Estimates, from a fitted model

Columns: ML-estimated lattice constant c [angstroms]; ML-estimated compression modulus [GPa]
Ca3CoAlO6 (R-3c) = 12.7 155
NaCoCuF6 (P4_2/mnm) = 8.1 48.3
Mn5InP (P4/mmm) = 5.4 96
NiI1.6Br0.4 (R-3m) = 23.2 19.1
LaRh2Ga2N (I4/mmm) = 8.2 148
SmAg4Ta2 (I4/mmm) = 12.7 117
Ta5Co3 (I4/mcm) = 6.6 230
KEuSnO4 (P-42_1m) = 8.9 96